# Surrogate-model predictions for known or invented materials

Calculations on ScRh3(110) deposited on α-Ga-type B(001) with ML-r2SCAN+rVV10 (remark: this method failed a lab check) yield a work of separation of 4.71 J/m². Calculations on Na8Li4Zr3Mo12O48 (Cm, no. 8) with ML-DFT-r2SCAN yield an electron effective mass of 8.2 m_e. With ML-DFT-HSE06, we obtain for Na3WO4I (P4/nmm, no. 129) an electronic permittivity of 2.79. Calculations on Nb5Pd2 (I4/mmm, no. 139) with ML-r2SCAN+rVV10 yield an estimated band gap of 0.00 eV.